Mg₃Cu₈B₆ in Fmmm, #69; ML-r2SCAN; unscreened plasma frequency 4.03 eV
SbP₂O₇ in P2₁, #4; ML-r2SCAN; hole effective mass m_h* 4.8 m_0
CoMnSb₂O₆ in C2/c, #15; ML-r2SCAN+U and HSE06; static dielectric constant 16.2
Ta₆Al₈VTc in C2/m, #12; ML-r2SCAN; formation energy -0.32 eV/atom
TiSi₃ in Pm3̄m, #221; ML-PBEsol; shear elastic modulus 64 GPa
enargite-type Cu₃PS₄, Zn_{Cu} center; ML-HSE06 (remark: further charges may be stable); acceptor level (-/0) above E_v 1.86 eV
Mg₆PdCu₂ in Immm, #71; ML-r2SCAN; estimated bandgap 0.00 eV
Ta₇W₅ in P2/c, #13; ML-r2SCAN; room-temperature resistivity 12.7 uOhm cm
VTe₂/monolayer WS₂ junction; ML-r2SCAN+rVV10; W_ad (unrelaxed) 0.29 J/m^2
La₅Ge₃P in Pnma, #62; ML-r2SCAN+rVV10; formation energy -1.14 eV/atom
NaSiON in P1̄, #2; ML-r2SCAN; estimated bandgap 4.36 eV
Li₂Al₂Se₃S in C2, #5, V_{Li} center; ML-r2SCAN with HSE06 band edges (remark: further charges may be stable); acceptor level (-/0) above E_v 1.01 eV
ScAl₃ (110)/BaBr₂ (001) stack; ML-r2SCAN+rVV10 with HSE06 band edges (remark: this method failed a lab check); n-type barrier height 1.25 eV
film of Zn (0001) on cubic perovskite-structured KTaO₃ (110); ML-r2SCAN+rVV10 with HSE06 band edges; n-type barrier height -0.46 eV
ZrCo₄Ge₆ in I4̄2m, #121, Zr–Ge antisite pair, charge: 0; ML-r2SCAN; E_f (close antisite pair) 2.10 eV
Te-Si-Se glass (21 at.% Si and 12 at.% Se, balance Te); ML-r2SCAN+rVV10 (remark: a learned potential made the glass); mass density ρ_m 4.71 g/cm³